Estimates, from a fitted model

For each compound: ML-estimated high-frequency permittivity; ML-estimated Debye temperature [kelvin]; ML-estimated melting point [K]
P2Au = 15.9, 284, 1115
Hf3KLuS8 = 5.5, 213, 1777
MgCr1.68Rh0.32O4 = 4.35, 595, 2392
Zn3CoF9 = 2.24, 416, 1127
BiInS3 = 9.3, 213, 1108
Ge8Hf2Na2Se17 = 7.6, 185, 991
Ga2Mn4Se11Sn2 = 7.7, 207, 1129
CuF = 3.43, 233, 867
Sb2SeSn2Te4 = 37.3, 173, 825
SiZn2 (space group No. 225) = 15.6, 404, 982
Al0.64In0.1274La0.0026Ga0.23N (space group P63mc) = 4.59, 703, 2190
Ba5Cr3F19 = 2.33, 306, 1332
Mo3O12Pr2 = 3.82, 313, 1396
N0.02C0.98 = 5.8, 1502, 2139
Al5Fe2PS12 = 5.3, 337, 1335
C0.04Ga0.96N = 5.1, 624, 2149
K0.05Na0.95Cl = 2.32, 308, 1013
O4RuSe = 6.1, 325, 896
Mg3Sb1.48Bi0.52 (space group No. 164) = 13.1, 209, 1222
Fe3O12Sc2Sm3 = 4.69, 500, 2001
BaO9S2Te = 3.16, 270, 908
EuSn2Cl7 = 3.78, 171, 595
SrSnGeO5 = 3.36, 414, 1804
Al0.57Ga0.43As = 9.2, 360, 1546